Estimates for ideal, clean interfaces

{"compound": "fcc Al(110) on orthorhombic SrHfO₃(101)", "method": "estimated r2SCAN+rVV10", "remark": "this method failed a lab check: work of separation", "ideal work of separation (W_sep) [J m⁻²]": 1.63}
{"compound": "tetragonal WB(001) on rhombohedral Ti₂O₃(0001)", "method": "estimated r2SCAN+rVV10", "ideal work of separation (W_sep) [J m⁻²]": 2.5}
{"compound": "tetragonal BaWO₄(101) on tetragonal TlSe(100)", "method": "estimated r2SCAN+rVV10", "ideal work of separation (W_sep) [J m⁻²]": 0.27}
{"compound": "bcc Li(110) on tetragonal TaAs(103)", "method": "estimated r2SCAN+rVV10", "ideal work of separation (W_sep) [J m⁻²]": 1.96}
{"compound": "Pnma SrRuO3(010) on Pnma Sb2S3(101)", "method": "estimated r2SCAN+rVV10", "remark": "this method failed a lab check: work of separation", "ideal work of separation (W_sep) [J m⁻²]": 1.33}
{"compound": "body-centered tetragonal In(001) on cubic Lu₂Ti₂O₇(100)", "method": "estimated r2SCAN+rVV10", "remark": "this method failed a lab check: work of separation", "ideal work of separation (W_sep) [J m⁻²]": 0.72}
{"compound": "Ca(111) on top of HfN(110) (rock salt structure)", "method": "estimated r2SCAN+rVV10", "remark": "this method has passed no lab check, and failed one on pairs that react", "separation work [J m⁻²]": 2.66}
{"compound": "hexagonal ScTe(10-10) on tetragonal CuAl₂(110)", "method": "estimated r2SCAN+rVV10", "ideal work of separation (W_sep) [J m⁻²]": 0.72}
{"compound": "cubic ScB₁₂(100) on C15 YRh₂(100)", "method": "estimated r2SCAN+rVV10", "ideal work of separation (W_sep) [J m⁻²]": 4.44}
{"compound": "cubic NbO(110) on cubic BaS(100)", "method": "estimated r2SCAN+rVV10", "remark": "this method failed a lab check: work of separation", "ideal work of separation (W_sep) [J m⁻²]": 0.74}
{"compound": "cubic Ar(110) on rhombohedral Al₂O₃(01-12)", "method": "estimated r2SCAN+rVV10", "ideal work of separation (W_sep) [J m⁻²]": 0.14}
{"compound": "orthorhombic Ba₂ZnAs₂(110) on rhombohedral CdCl₂(0001)", "method": "estimated r2SCAN+rVV10", "ideal work of separation (W_sep) [J m⁻²]": 0.29}